Estimates from a network trained on simulations for known or invented materials

ML-r²SCAN+rVV10 gives KNaInP (P21/m) an energy separation ΔE to the next valence band of 0.334 eV. ML-r2SCAN predicts that monoclinic CdLiRbSe2 (C2/m, no. 12) has an energy separation ΔE to the next valence band of 0.008 eV. ML-r2SCAN predicts that Ba5Ca3Mg5Cd3S16 (P21) has an energy separation ΔE to the next valence band of 0.003 eV. ML-r²SCAN+rVV10 predicts that orthorhombic ordered Hg0.5Zn0.5Te (Pmn21, no. 31) has an energy separation ΔE to the next valence band of 0.008 eV. ML-r²SCAN+rVV10 predicts that monoclinic C2H10CdCl4As2 (P21/c, no. 14) has an energy separation ΔE to the next valence band of 0.002 eV. ML-r²SCAN+rVV10 gives C2H10CdCl4P2 (P21/c) an energy separation ΔE to the next valence band of 0.001 eV. ML-r2SCAN gives triclinic Mo8Ac4NaCs3O32 (P-1, no. 2) an energy separation ΔE to the next valence band of 0.001 eV. ML-r²SCAN+rVV10 gives triclinic AlInMgTe3Se (P1, no. 1) an energy separation ΔE to the next valence band of 0.046 eV. ML-r2SCAN gives orthorhombic Cu2InLi2BaSbS7 (Cmcm, no. 63) an energy separation ΔE to the next valence band of 0.014 eV. ML-r2SCAN predicts that trigonal Mg2CaN2 (P-3m1, no. 164) has an energy separation ΔE to the next valence band of 0.010 eV. ML-r²SCAN+rVV10 gives monoclinic Cd3Li2Br8 (C2/m, no. 12) an energy separation ΔE to the next valence band of 0.008 eV. ML-r²SCAN+rVV10 gives orthorhombic Ga2ZnTe4 (C2221, no. 20) an energy separation ΔE to the next valence band of 0.003 eV.